According to ML-r2SCAN+rVV10, the (010) surface of GeO2 [Fdd2] (from the bulk band edges) has an ionization energy of 9.76 eV.

At the ML-r²SCAN level, Ir1 Pd1 Y1 Zr1 [F-43m] shows a shear modulus of 33.3 GPa.

At the ML-HSE06 + spin-orbit coupling level, the In0.25Ga0.75As0.375P0.625/AlAs heterojunction, (001) orientation, at the in-plane lattice constant of InP (remark: this method failed a lab check) shows a hole barrier from the first layer into the second of 0.36 eV.

At the ML-r2SCAN+rVV10 with HSE06 band edges level, Pb(111) deposited on diamond-type C(110) shows an electron barrier of 4.11 eV.